Neural-network predictions for known or invented materials (not calculations).

Formula  Symmetry  Method  Remark  Result
Co$_4$SnZr  F$\bar{4}$3m  ML-r²SCAN  -  spin polarisation at the Fermi level -81 %
BSnTb  P$\bar{6}$m2  ML-r²SCAN  -  ρ$_0$ × λ 31 ×10⁻¹⁶ Ω m²
Ag$_2$AlScY$_{12}$  P$\bar{6}$m2  ML-r²SCAN  -  minimum unscreened ħω_p over polarizations 1.3 eV
Au$_2$BGa$_2$PtV$_6$  Immm  ML-r²SCAN  -  imaginary part of the interband dielectric function at 1.5 eV 26
non-crystalline Se$_{72}$As$_{18}$Ga$_{10}$  -  ML-r2SCAN+rVV10  a learned potential made the glass  average bond length 2.41 Å
Cr$_2$La$_3$Mg$_2$O$_{12}$Sr  C2  ML-r²SCAN  -  paramagnetic Curie temperature θ$_p$ 30 K
Ba2GaGeP  P21/m  ML-r2SCAN+rVV10  -  elastic tensor component C$_{13}$ 22 GPa
PY$_2$Zn$_2$  R$\bar{3}$m  ML-r²SCAN  -  Poisson's coefficient ν 0.28